| formula | space group | system | method | remark | result |
|---|---|---|---|---|---|
| (110)-oriented UPtGa<sub>5</sub> surface | No. 123 | - | ML-r2SCAN | - | surface energy per unit area 1.3 J/m2 |
| GeO<sub>2</sub>/SiGe | - | - | ML-r2SCAN with hybrid band edges | a learned potential made the glass; this method failed a lab check | conduction-edge offset (GeO<sub>2</sub> minus SiGe) 0.9 eV |
| CuMg<sub>2</sub>CrO<sub>6</sub> | No. 146 | - | ML-r2SCAN+U | - | estimated E<sub>gap</sub> 0.3 eV |
| Y<sub>3</sub>AsS<sub>3</sub> | No. 214 | Y/S site exchange, charge: 0 | ML-r2SCAN+rVV10 | - | total energy change on exchanging the positions of two nearby atoms 7.8 eV |